Estimated by a model fitted to DFT

formula	functional	ideal work of separation (W_sep) [J m-2]
P4/nmm InBi(001) on Pnma Ir2Si(100)	surrogate r2SCAN+rVV10	2.55
SrCuAs (0001) on a PbS (111) substrate	surrogate r2SCAN+rVV10	2.05